Machine-learning estimates, not calculations

formula & space group & case & method & result \\
\hline
zinc-blende InP & F-43m & Ga on In's site next to Sn on In's site & estimated HSE06 & complex binding energy (E$_F$ at the CBM, isolated defects minus complex) 0 eV \\
m-ZrO$_2$ & - & La–N defect pair (La$_{Zr}$–N$_{i}$) & ML-HSE06 & complex binding energy ((La$_{Zr}$-N$_{i}$)$^{+3}$ formed from La$_{Zr}^{0}$ + N$_{i}^{+3}$, isolated defects minus complex) 0.8 eV \\
bixbyite In$_2$O$_3$ & Ia-3, No. 206 & As–La defect pair (As$_{In}$–La$_{In}$) & ML-estimated HSE06 & complex binding energy (Fermi level at the host's own trapped hole's level, isolated defects minus complex) 0.13 eV \\
Cu$_2$O & Pn-3m, No. 224 & vacancy–Co defect pair (V$_{O}$–Co$_{i}$) & ML-estimated HSE06 & complex binding energy ((V$_{O}$-Co$_{i}$)$^{+2}$ formed from V$_{O}^{0}$ + Co$_{i}^{+2}$, isolated defects minus complex) 0.56 eV \\
rhombohedral perovskite LaAlO$_3$ & - & Mg–Li defect pair (Mg$_{Al}$–Li$_{i}$) & surrogate HSE06 & complex binding energy (neutral pair from neutral constituents, isolated defects minus complex) 5.32 eV \\
wurtzite GaN & P6$_3$mc, No. 186 & Ge–Li defect pair (Ge$_{Ga}$–Li$_{i}$) & ML-HSE06 & complex binding energy (neutral pair from neutral constituents, isolated defects minus complex) -0.47 eV \\
α-quartz SiO2 & P3221 & K on Si's site next to interstitial K & surrogate HSE06 & complex binding energy ((K$_{Si}$-K$_{i}$)$^{0}$ formed from K$_{Si}^{-1}$ + K$_{i}^{+1}$, isolated defects minus complex) 2.51 eV \\
alpha-Al$_2$O$_3$ & - & Be–Ge defect pair (Be$_{Al}$–Ge$_{Al}$) & estimated HSE06 & complex binding energy ((Be$_{Al}$-Ge$_{Al}$)$^{+1}$ formed from Be$_{Al}^{0}$ + Ge$_{Al}^{+1}$, isolated defects minus complex) 0.24 eV \\
B4 ZnO & - & Lu–N defect pair (Lu$_{Zn}$–N$_{O}$) & ML-estimated HSE06 & complex binding energy (E$_F$ at the VBM, isolated defects minus complex) -1.38 eV \\
cubic diamond (C) & - & F–Cu defect pair (F$_{C}$–Cu$_{i}$) & ML-predicted HSE06 & complex binding energy ((F$_{C}$-Cu$_{i}$)$^{+2}$ formed from F$_{C}^{+1}$ + Cu$_{i}^{+1}$, isolated defects minus complex) 0.95 eV \\
α-SnO & - & Zn–Li defect pair (Zn$_{Sn}$–Li$_{i}$) & estimated HSE06 & complex binding energy (neutral pair from neutral constituents, isolated defects minus complex) 0.7 eV \\
ZnTe & F-43m & Mn on Zn's site next to Ti on Zn's site & ML-estimated HSE06 & complex binding energy (neutral pair from neutral constituents, isolated defects minus complex) 0.18 eV \\
w-AlN & - & Si–Cr defect pair (Si$_{Al}$–Cr$_{i}$) & ML-HSE06 & complex binding energy ((Si$_{Al}$-Cr$_{i}$)$^{+2}$ formed from Si$_{Al}^{+1}$ + Cr$_{i}^{+1}$, isolated defects minus complex) -0.48 eV \\
quartz-type GeO$_2$ & - & Si–Ti defect pair (Si$_{Ge}$–Ti$_{Ge}$) & surrogate HSE06 & complex binding energy (neutral pair from neutral constituents, isolated defects minus complex) 0.01 eV \\
wurtzite BeO & - & Ba–N defect pair (Ba$_{Be}$–N$_{i}$) & estimated HSE06 & complex binding energy (neutral pair from neutral constituents, isolated defects minus complex) 0.74 eV \\
cubic Sc$_2$O$_3$ & Ia-3, No. 206 & Al–Zn defect pair (Al$_{Sc}$–Zn$_{Sc}$) & estimated HSE06 & complex binding energy ((Al$_{Sc}$-Zn$_{Sc}$)$^{-3}$ formed from Al$_{Sc}^{0}$ + Zn$_{Sc}^{-3}$, isolated defects minus complex) 0.4 eV \\